Estimated by a model fitted to DFT

compound	method	remark	work of separation [J/m^2]
Pnnm CrB4(101)/Pm-3m HoRh(100)	surrogate r2SCAN+rVV10	-	4.08
C2/m Ni3Sn4(001)/Cmcm ZrGe2(010)	surrogate r2SCAN+rVV10	-	2.3
Pm-3m ZrRh3(100)/Fd-3m LaPt2(111)	surrogate r2SCAN+rVV10	-	3.93
Fd-3m Pd13Te3(100)/I4/mmm TiH2(112)	surrogate r2SCAN+rVV10	-	2.92
Fd-3m MgCu2(110)/P6222 NbGe2(10-10)	surrogate r2SCAN+rVV10	-	3.11
P4/mmm CoPt(001)/Cmcm YGe(001)	surrogate r2SCAN+rVV10	-	3.32
Pm-3m ScF3(100)/Pm-3m BaSnO3(110)	surrogate r2SCAN+rVV10	-	2.04
P63/mmc Hf3Al3C5(0001)/Fm-3m RbH(110)	surrogate r2SCAN+rVV10	this method failed a lab check: work of separation	0.96
Pd(001) on top of Ta2C(0001)	surrogate r2SCAN+rVV10	this method has passed no lab check, and failed one on pairs that react	5.87
Ba(110) on B-ended TiB2(0001) (aluminium diboride structure)	surrogate r2SCAN+rVV10	this method has passed no lab check, and failed one on pairs that react	3.19
P63/mmc Dy(0001)/Pm-3n Nb3Te(111)	surrogate r2SCAN+rVV10	-	2.97
Fm-3m HfO2(111)/Pnma BaCO3(001)	surrogate r2SCAN+rVV10	-	0.39
P63/mmc Zr2InN(0001) on I4/mmm Bi2O2Se(112)	surrogate r2SCAN+rVV10	this method failed a lab check: work of separation	4.14
Pnma SrCaGe(100) on P2/c ZnWO4(010)	surrogate r2SCAN+rVV10	-	1.04
Cmmm Ta5B6(010)/Pm-3m ScRh3(110)	surrogate r2SCAN+rVV10	-	5.68
Im-3m Nb(100) on P4/mmm Sr2Nb5O9(001)	surrogate r2SCAN+rVV10	-	2.43
Pm-3m TmMg(100)/Pmc21 AlGaN2(110) [wurtzite (10-10)]	surrogate r2SCAN+rVV10	this method failed a lab check: work of separation	2.97
I41/amd Sn(110)/P63/mmc GaSe(0001)	surrogate r2SCAN+rVV10	this method failed a lab check: work of separation	0.28
Fmmm Rb2P3(111) on P-1 Bi4O7(010)	surrogate r2SCAN+rVV10	-	1.01
Pm-3m MgAu(100)/Pm-3m Ti3InN(100)	surrogate r2SCAN+rVV10	-	2.49
I4/mcm Hf2Si(101)/Pcca BiGaO3(100)	surrogate r2SCAN+rVV10	this method failed a lab check: work of separation	3.02
V(110) on top of VSi2(11−21)	surrogate r2SCAN+rVV10	this method has passed no lab check, and failed one on pairs that react	4.59
P-6m2 GaSe(0001)/F-43m BAs(111)B	surrogate r2SCAN+rVV10	-	0.29
Ce(111) on top of PdSi(011)	surrogate r2SCAN+rVV10	this method has passed no lab check, and failed one on pairs that react	3.17